Machine-learning estimates, not calculations

Fm-3m NdSe(100) on C2/m Lu2Si2O7(110) / ML-r2SCAN+rVV10 (remark: this method failed a lab check: work of separation) / interfacial work of separation: 0.9 J/m2
orthorhombic Cu3Al(100)/orthorhombic WP2(010) / ML-r2SCAN+rVV10 / interfacial work of separation: 1.9 J/m2
Pm-3m RuAl(100) on P213 FeSi(110) / ML-r2SCAN+rVV10 (remark: this method failed a lab check: work of separation) / interfacial work of separation: 5.6 J/m2
cubic PaAs(100)/monoclinic CoGe(001) / ML-r2SCAN+rVV10 / interfacial work of separation: 3.2 J/m2
Pm-3m TiRe(100) on Pnma IrSi(010) / ML-r2SCAN+rVV10 / interfacial work of separation: 4.5 J/m2
hexagonal Cd(10-10)/tetragonal KAgO(101) / ML-r2SCAN+rVV10 (remark: this method failed a lab check: work of separation) / interfacial work of separation: 0.6 J/m2
cubic LaN(100)/HfO2(010) [Pbca] / ML-r2SCAN+rVV10 / interfacial work of separation: 2 J/m2
trigonal Ti3O(0001)/cubic BN(110) / ML-r2SCAN+rVV10 (remark: this method failed a lab check: work of separation) / interfacial work of separation: 3.9 J/m2